Estimated by a model fitted to DFT

Formula & Space group & Case & Functional & Remark & Result \\
\hline
wurtzite GaN & P63mc & Ag replacing a Ga atom paired with Te in place of one N atom & estimated HSE06 & shallow levels aren't counted & +3/+1 thermodynamic level below the CBM 2.82 eV \\
m-hafnium dioxide & - & tin-on-hafnium substitution paired with a vanadium interstitial defect & estimated HSE & shallow levels aren't counted & charge-state transition level (-1/-2) referenced to the VBM 4.71 eV \\
diamond cubic Si & Fd-3m & Be interstitial adjacent to the vanadium interstitial & ML-estimated HSE06 & shallow levels aren't counted & ε(+2/+1) − E$_{v}$ 0.09 eV \\
MgO & Fm-3m & Ni(i) in the +1 charge state, rock-salt & surrogate r2SCAN & - & migration enthalpy 0.28 eV \\
GeO2 & P3121 & +3 state of mobile interstitial Y, α-quartz & ML-HSE06 & - & migration barrier 0.71 eV \\
α-quartz SiO2 & - & nearest-neighbor pair of Sr in place of one Si atom and Al in place of one Si atom & ML-HSE06 & shallow levels aren't counted & transition level above valence band (+1/0) 1.3 eV \\
GaAs & F-43m & vacancy-mediated O diffusion, zinc-blende, on As's site, paired with a vacancy of As, charge +2 & estimated r2SCAN & - & diffusion barrier 2.43 eV \\
Hf0.5Zr0.5O2 in hafnia's polar orthorhombic form, with Hf and Zr in alternate (001) planes & - & nearest-neighbor pair of a Mg atom occupying a Hf site and substitutional Li on the Zr sublattice & ML-HSE06 & - & binding energy in the neutral charge state 1.53 eV \\
4H-SiC & P63mc & vanadium (V, which isn't a vacancy) on Si's site next to interstitial K & estimated hybrid DFT (HSE06) & shallow levels aren't counted & (+/0) charge transition level above the VBM 1.46 eV \\
InGaZnO4 & P2/m & scandium on the gallium site next to substitutional yttrium on the indium sublattice, an ordered alloy & ML-predicted HSE06 & shallow levels aren't counted & +1/0 ionization level above the VBM 0.04 eV \\
w-AlN & - & Re_Al-Ti_Al pair & estimated HSE06 & - & binding energy of the +2 complex -0.38 eV \\
β-Si3N4 & - & calcium substituting for silicon paired with an O_i interstitial & surrogate HSE06 & - & complex binding energy for total charge +1 1.74 eV \\
zinc-blende InP & F-43m & first-neighbour pair formed by Na occupying one In site and Mg substituting for In & ML-HSE06 & - & pair binding energy (Mg_In(-1) + Na_In(-2) → Mg_In–Na_In(-3)) -0.59 eV \\
ZrSiO4 & I41/amd & migration of interstitial Zn, zircon-type, charge +2 & ML-predicted r2SCAN & - & migration barrier 0.06 eV \\
α-Al2O3 & - & B_Al-Hf_Al complex & ML-predicted HSE06 & - & binding energy (Fermi level at mid-gap) 0.51 eV \\
zinc-blende SiGe & - & single Se atom replacing Si immediately neighbouring a single Al atom replacing Ge, an ordered alloy & ML-HSE06 & - & binding energy when E_F lies at the conduction band's bottom 0.61 eV \\
BN & - & Cu_int carrying total charge +2, zinc-blende & ML-predicted r2SCAN & - & kinetic barrier to long-range diffusion 0.82 eV \\
tungstenite (WS2) & P63/mmc & one Ca atom in place of a host W atom immediately neighbouring one Ca atom in place of a host W atom & estimated HSE06 & - & fixed-charge binding energy for Ca_W(-1) + Ca_W(0) → Ca_W–Ca_W(-1) 1.5 eV \\
monoclinic ZrO2 & - & Sc on the Zr sublattice in the first coordination shell of one In atom in place of a host Zr atom & ML-estimated HSE06 & - & complex binding energy with E_F at mid-gap -0.14 eV \\
wurtzite ZnO & P63mc & Ni at an interstitial site paired with one H atom in an interstitial position at nearest-neighbour distance & ML-HSE06 & - & complex binding energy for total charge +3 -0.97 eV \\
diamond (C) & - & aluminum substitutional next to a vanadium substitutional & estimated HSE06 hybrid DFT & - & binding energy (positive if they attract) (Al_C(0) + vanadium_C(+1) → Al_C–vanadium_C(+1)) 1.47 eV \\
zircon-type HfSiO4 & - & Al replacing a Si atom next to a Mn interstitial & surrogate HSE06 & shallow levels aren't counted & transition level above valence band (+2/+1) 2.23 eV \\
bixbyite Sc2O3 & - & Fe_Sc-Cu_i complex & ML-HSE06 & shallow levels aren't counted & energy of the +1/0 transition below the conduction band bottom 2.83 eV \\
Ag & - & vacancy-assisted Ta on Ag sites (with V_Ag), fcc & ML-r2SCAN & - & long-range migration barrier 0.7 eV \\
bulk 2H-MoS2 & - & Y_Mo-V_S complex & estimated HSE06 & shallow levels aren't counted & transition level above valence band (-1/-2) 0.52 eV \\
cubic In2O3 & - & Cu on In's site next to Ti on In's site & estimated HSE06 & - & complex binding energy with E_F at the conduction band's bottom 0.91 eV \\
zinc-blende BAs & - & nearest-neighbor pair of a C_i interstitial and a Sr_B substitution & ML-HSE06 & shallow levels aren't counted & ε(+1/0) − E_V 0.8 eV \\
Si2N2O & Cmc21 & migration of interstitial Sc, orthorhombic, charge +1 & ML-HSE06 & - & hopping barrier for long-range diffusion 0.77 eV \\
beta-Ga2O3 & C2/m & nearest-neighbour configuration of the Fe_Ga substitutional defect and Mo on the Ga sublattice & ML-HSE06 & shallow levels aren't counted & thermodynamic +3/+2 level above the valence band 1.24 eV \\
zinc-blende AlAs & - & interstitial K next to interstitial Ni & surrogate HSE06 & - & binding energy of the pair in charge state +1 0.12 eV \\
zinc-blende ZnSe & - & Ta_i in the +4 charge state & ML-estimated r2SCAN & - & activation energy for migration 1.66 eV \\
hexagonal La2O3 & - & nearest-neighbor pair of a vacancy on the O site and La on the O site & surrogate HSE06 & shallow levels aren't counted & ε(+1/0) above the valence band maximum 4.01 eV \\